ML estimates for known or invented materials:

ML-r2SCAN+rVV10 with HSE06 band edges predicts that the hafnium ditelluride/monolayer platinum diselenide contact (remark: this method failed a lab check) has a barrier height ΦBn of 0.80 eV.
ML-r2SCAN meta-GGA gives Ca2Sc2O5 (space group P63/mmc) an E_form of -3.47 eV atom⁻¹.
ML-r2SCAN+rVV10 predicts that Ca3Y2Sb4 (space group P212121) has a shear modulus of elasticity of 30.3 GPa.
ML-r2SCAN+rVV10 predicts that the vanadium(110)/monolayer gallium selenide contact has an ideal work of separation (unrelaxed) of 3.68 J/m2.
ML-r2SCAN+U and HSE06 gives CuNi2Sn2O7 (space group I4/mmm) an ε∞ of 4.51.
ML-r2SCAN+D3 predicts that amorphous Ga18Ge6Se76 (remark: a learned potential made the glass) has an estimated band gap Eg excluding band-tail states of 1.40 eV.
ML-r2SCAN+rVV10 predicts that Ru2Br5Cl (space group Amm2) has an E_form of -0.43 eV atom⁻¹.
ML-HSE06 + SOC gives the In0.875Al0.125As0.4375Sb0.5625/AlAsSb (Sb content 87.5%) heterojunction grown on Al0.875Ga0.125Sb(001) (remark: this method failed a lab check) a conduction-band edge of the second layer above that of the first layer of 0.89 eV.